Machine-learned estimates follow: all values approximate what the named method would give, and none is a calculation or measurement. Some random noise has been added.

The table lists the surrogate DFT-HSE06 complex binding energy (neutral pair from neutral constituents, > 0 is attractive) for vanadium on Si's site next to Y on Si's site in diamond cubic Si (Fd-3m) as about 3.9 eV.
We consider an interstitial O atom where LaIr2 (relaxed from COD 2310884) meets SiGe(001) (remark: an idealized interface), for which the surrogate DFT-r2SCAN segregation energy per dopant atom is about -2.08 eV.
As for the C-B pair (C_i–B_Ga) in beta-gallia, the complex binding energy (> 0 is attractive) for neutral defects with surrogate DFT-HSE06 comes out at about 1.7 eV.
Using surrogate DFT-HSE06, we find that the association energy (neutral pair from neutral constituents, energy cost of separating the pair) for a H-for-As substitution neighboring a Se-for-As substitution in zinc-blende GaAs is 1.0 eV.
Within surrogate DFT-r2SCAN, the film-substrate work of separation (including relaxation, with the impurity remaining on the surface where it is more stable) for Nb(110) bonded to β-YF3-type YF3(010) with 3.6e14 atoms/cm² of B in between (remark: not checked against measurements) comes to 0.33 J/m².
In the surrogate DFT-HSE06 description of a vacancy of Ga next to a vacancy of Ga in zinc-blende GaSb (F-43m), the pairing energy (neutral defects, > 0 is attractive) is about 1.1 eV.
Using surrogate DFT-HSE06, we find that the complex binding energy for neutral pair from neutral constituents (positive if bound) for As on Zn's site next to Mo on Zn's site in zinc-blende ZnS (F-43m) is about 1.99 eV.
The entry for a Mn-for-Ga substitution paired with a Te-for-N substitution in alpha-GaN records the surrogate DFT-HSE06 pair binding energy (energy cost of separating the pair) for neutral pair from neutral constituents as 1.7 eV.
We consider an interface holding B at a dose of 5.0e14 cm^-2 between Ir(111) and β-YF3-type YF3(111) (remark: this method failed a lab check: a work of adhesion's change between two substrates), for which the surrogate r2SCAN+rVV10 relaxed work of separation (impurity left on the energetically preferred surface) is 0.88 J/m².
Evaluating the relaxed separation work (lower of the values for leaving the impurity on the film or on the substrate) for a layer of Ta(110) on a substrate of orthorhombic perovskite-type YAlO3(100) with 13.1 atoms/nm² of H sandwiched between them (remark: this method failed a lab check: a work of adhesion's change between two substrates) with surrogate r2SCAN+rVV10 gives about 1.4 J/m².
